ML estimates for known or invented materials (not first-principles results).

crystal & method & remark & work of separation [J/m²] \\
\hline
two-layer TaOsTe$_{4}$ & ML-r²SCAN+rVV10 & this method failed a lab check & 0.36 \\
two-layer Sb$_{2}$Se$_{3}$ & ML-r²SCAN+rVV10 & this method failed a lab check & 0.30 \\
two-layer AlGeTe & ML-r²SCAN+rVV10 & this method failed a lab check & 0.24 \\
two-layer FeMoTe$_{4}$ & ML-r²SCAN+rVV10 & this method failed a lab check & 0.36 \\